Surrogate-model predictions

surrogate r2SCAN+rVV10 gives a tetragonal Ta2Ni(211)/cubic Si(111) junction (remark: this method failed a lab check: work of separation) a work of separation of 4.44 J/m².
surrogate r2SCAN+rVV10 predicts that a cubic InSb(111)A/hexagonal BN(0001) junction has a work of separation of 0.32 J/m².
surrogate r2SCAN+rVV10 predicts that a cubic ScPt(110)/β-Mo2N(101) junction has a work of separation of 3.68 J/m².
surrogate r2SCAN+rVV10 gives a tetragonal Cu2CdSiTe4(110)/orthorhombic BaZnOS(110) junction a work of separation of 0.73 J/m².
surrogate r2SCAN+rVV10 predicts that a marcasite-type CuSe2(010)/orthorhombic Nb2C(100) junction has a work of separation of 3.72 J/m².
surrogate r2SCAN+rVV10 predicts that a tetragonal Cu2CdSiTe4(001)/cubic MgSe(100) junction has a work of separation of 0.37 J/m².
surrogate r2SCAN+rVV10 gives a rhombohedral CaPdF6(01-12)/rhombohedral RbTmO2(0001) junction a work of separation of 0.87 J/m².
surrogate r2SCAN+rVV10 gives a cubic ZrRh3(111)/bcc Na(110) junction a work of separation of 1.51 J/m².
surrogate r2SCAN+rVV10 predicts that P63/mmc C(0001) on C2/m TaSb2(001) has a work of separation of 0.69 J/m².
surrogate r2SCAN+rVV10 gives a cubic RuAl(110)/cubic Ni3Ge(100) junction a work of separation of 4.85 J/m².
surrogate r2SCAN+rVV10 predicts that Pm-3m ScPt3(100) on P4/mmm FePd(101) has a work of separation of 3.58 J/m².
surrogate r2SCAN+rVV10 predicts that Pmc21 AlInN2(100) [wurtzite (11-20)] on P4/nmm PrSF(001) has a work of separation of 1.92 J/m².